# Neural-network predictions for real and hypothetical materials

ML-r2SCAN with HSE06 band edges run on PtSn on CdS(000-1) (remark: this method failed a lab check) finished: Φ_Bn = 0.4 eV
ML-r²SCAN run on Ba6Cd10Bi7Pd14 in P-1, #2 finished: formation energy per atom = -0.6 eV atom⁻¹
ML-r²SCAN run on Cs2Mo4O13 in P-1, #2 finished: effective mass of electrons = 18 m_0
ML-r²SCAN run on CsUVO6 (100) in P2_1/c, #14, from the bulk band edges finished: ionization potential = 5.5 eV